# Output of a DFT surrogate

Task: estimate the ML-r2SCAN result for Cu2In2SnS6 (space group I4mm).
Answer: electron effective mass including polaronic renormalisation 0.16 m₀

Q: What does ML-r2SCAN+rVV10 and r2SCAN give for Te4IrPdO16 (space group C2/m)?
A: The electron effective mass including polaronic renormalisation is 3.0 m₀.

Q: What does ML-r2SCAN give for AcLuVH3O7 (space group I41/amd)?
A: The electron effective mass including polaronic renormalisation is 9 m₀.

Task: estimate the ML-r2SCAN result for Ba2BiAlS5 (space group Cmc21).
Answer: electron effective mass including polaronic renormalisation 1.2 m₀

Task: estimate the ML-r2SCAN+rVV10 and r2SCAN result for SrLaScTe4 (space group P2/m).
Answer: electron effective mass including polaronic renormalisation 0.6 m₀

Task: estimate the ML-r2SCAN result for LiDyS2 (space group R-3m).
Answer: electron effective mass including polaronic renormalisation 0.7 m₀

Q: What does ML-r2SCAN+rVV10 and r2SCAN give for Sr3Ca9Ce2S16 (space group R3m)?
A: The electron effective mass including polaronic renormalisation is 11 m₀.

Q: What does ML-r2SCAN give for BaYInS3 (space group Cmcm)?
A: The electron effective mass including polaronic renormalisation is 1.0 m₀.

Task: estimate the ML-r2SCAN result for CaLaON (space group Pca21).
Answer: electron effective mass including polaronic renormalisation 1.0 m₀

Q: What does ML-r2SCAN give for BiS2 (space group C2/c)?
A: The electron effective mass including polaronic renormalisation is 0.4 m₀.

Q: What does ML-r2SCAN give for SrMg2FeH8 (space group P-3m1)?
A: The electron effective mass including polaronic renormalisation is 1.3 m₀.

Task: estimate the ML-r2SCAN result for YScO3 (space group P21).
Answer: electron effective mass including polaronic renormalisation 6 m₀

Q: What does ML-r2SCAN give for BaErNaS3 (space group Cmcm)?
A: The electron effective mass including polaronic renormalisation is 0.8 m₀.

Task: estimate the ML-r2SCAN result for CsIrO2 (space group P-1).
Answer: electron effective mass including polaronic renormalisation 4 m₀

Task: estimate the ML-r2SCAN result for KLuO2 (space group I41/amd).
Answer: electron effective mass including polaronic renormalisation 0.7 m₀

Q: What does ML-r2SCAN+rVV10 and r2SCAN give for HgZnTeSe (space group R3m)?
A: The electron effective mass including polaronic renormalisation is 0.06 m₀.